| Formula | Symmetry | Theory | Reflectivity at 633 nm [%] |
|---|---|---|---|
| trigonal Ti5Nb12Cu2Mo5 | P3m1 | ML-r²SCAN | 61.6 |
| cubic MoAgAuSn | F-43m | ML-r²SCAN | 47.3 |